Machine-learning estimates, not calculations

We ran estimated r²SCAN+rVV10 on an YPt3(110)/VH2(111) stack and found that its work of separation is 3.07 J/m².
When F-43m CdSe(110) on R-3m KLaO2(10-14) is calculated with estimated r²SCAN+rVV10, the work of separation is 0.54 J/m².
When a WN(10-12)/MoP(0001) stack is calculated with estimated r²SCAN+rVV10, the work of separation is 5.8 J/m².
When an Y2C3(100)/Mg3NF3(100) stack is calculated with estimated r²SCAN+rVV10 (remark: this method failed a lab check: work of separation), the work of separation is 1.03 J/m².
We ran estimated r²SCAN+rVV10 on an Au(100)/Cs2ZrCl6(100) stack (remark: this method failed a lab check: work of separation) and found that its work of separation is 0.23 J/m².
We ran estimated r²SCAN+rVV10 on Pnma Ni2Ge(001) on Fm-3m TiC(100) and found that its work of separation is 3.03 J/m².
We ran estimated r²SCAN+rVV10 on a TaGe2(0001)/V(100) stack and found that its work of separation is 4.04 J/m².
When a TaRu(110)/La2O2Te(101) stack is calculated with estimated r²SCAN+rVV10 (remark: this method failed a lab check: work of separation), the work of separation is 1.56 J/m².
We ran estimated r²SCAN+rVV10 on a BaTe(100)/Zr3GeO8(001) stack and found that its work of separation is 0.81 J/m².
When a Mg(0001)/IrO2(110) stack is calculated with estimated r²SCAN+rVV10, the work of separation is 3.56 J/m².
We ran estimated r²SCAN+rVV10 on P4/mmm Ba2Nb5O9(001) on P63/mmc BaAgP(10-10) (remark: this method failed a lab check: work of separation) and found that its work of separation is 0.69 J/m².
When a LiCl(100)/CaO2(001) stack is calculated with estimated r²SCAN+rVV10, the work of separation is 0.28 J/m².